Within ML-r2SCAN meta-GGA, SiO2/HfO2 (amorphous, oxide dipole layer with Ga/Pr = 50/50) (remark: a learned potential made the glass; this method failed a lab check; the HfO2 is largely crystalline) is found to have a ΔVt of -0.331 V.

Within ML-r2SCAN meta-GGA, SiO2/HfO2 (amorphous, oxide dipole layer with Tc/Ti = 50/50) (remark: a learned potential made the glass; this method failed a lab check; the HfO2 is largely crystalline) is found to have a ΔVt of -0.215 V.

SiO2/HfO2 (amorphous, oxide dipole layer with B/U = 50/50) was studied in ML-r2SCAN meta-GGA (remark: a learned potential made the glass; this method failed a lab check; the HfO2 is largely crystalline), where its ΔVt equals -0.282 V.

SiO2/HfO2 (amorphous, oxide dipole layer with Te/Mg = 75/25) was studied in ML-r2SCAN meta-GGA (remark: a learned potential made the glass; this method failed a lab check; the HfO2 is largely crystalline), where its ΔVt equals -0.727 V.

Within ML-r2SCAN meta-GGA, amorphous SiO2/HfO2 with an oxide layer of 50% Pd and 50% Tl (remark: a learned potential made the glass; this method failed a lab check; the HfO2 is largely crystalline) is found to have a ΔVt of -0.806 V.

SiO2/HfO2 (amorphous, oxide dipole layer with Gd/W = 75/25) was studied in ML-r2SCAN meta-GGA (remark: a learned potential made the glass; this method failed a lab check; the HfO2 is largely crystalline), where its ΔVt equals -0.310 V.

Within ML-r2SCAN meta-GGA, SiO2/HfO2 (amorphous, oxide dipole layer with V/Ge = 75/25) (remark: a learned potential made the glass; this method failed a lab check; the HfO2 is largely crystalline) is found to have a ΔVt of -0.189 V.

Within ML-r2SCAN meta-GGA, SiO2/HfO2 (amorphous, oxide dipole layer with Ho/Ge = 75/25) (remark: a learned potential made the glass; this method failed a lab check; the HfO2 is largely crystalline) is found to have a ΔVt of -0.285 V.

Within ML-r2SCAN meta-GGA, a-SiO2/a-HfO2 (oxide layer: 50% Be + 50% Nb, 3.6×10¹⁴ cations/cm²) (remark: a learned potential made the glass; this method failed a lab check; the HfO2 is largely crystalline) is found to have a ΔVt of -0.029 V.

Within ML-r2SCAN meta-GGA, SiO2/HfO2 (amorphous, oxide dipole layer with Be/Sr = 50/50) (remark: a learned potential made the glass; this method failed a lab check; the HfO2 is largely crystalline) is found to have a ΔVt of -0.661 V.

amorphous SiO2/HfO2 with an oxide layer of 75% Ga and 25% Pr was studied in ML-r2SCAN meta-GGA (remark: a learned potential made the glass; this method failed a lab check; the HfO2 is largely crystalline), where its ΔVt equals -0.135 V.

Within ML-r2SCAN meta-GGA, SiO2/HfO2 (amorphous, oxide dipole layer with P/In = 75/25) (remark: a learned potential made the glass; this method failed a lab check; the HfO2 is largely crystalline) is found to have a ΔVt of -0.386 V.